HfZr15O32 (P1) was studied in ML-DFT-HSE06, where its estimated band gap E_g equals 5.39 eV.

Within ML-DFT-HSE06, Nd2(C2Se4)(HPSe3)2·4H2O (P-1) (remark: 4f levels left out) is found to have an estimated band gap E_g of 2.46 eV.

Within an ML model of an optimally tuned hybrid with spin-orbit coupling, TbNbO4 (P2/c, No. 13) (remark: 4f levels left out) is found to have an estimated band gap E_g of 5.53 eV.

Within ML-DFT-HSE06, BaSZr2N4 (C2/c, No. 15) is found to have an estimated band gap E_g of 1.80 eV.

Mg4Be3Se6S4 (P-43m, No. 215) was studied in ML-G0W0 with spin-orbit coupling, where its estimated band gap E_g equals 2.93 eV.

Tl2Nb6VCl18 (R-3) was studied in ML-DFT-HSE06, where its estimated band gap E_g equals 1.33 eV.

Within ML-G0W0 with spin-orbit coupling, Sr3PbS4 (Pmmm, No. 47) is found to have an estimated band gap E_g of 2.83 eV.

HfTeO4 (I4/mcm, No. 140) was studied in ML-GW (G0W0 from r²SCAN), where its estimated band gap E_g equals 3.86 eV.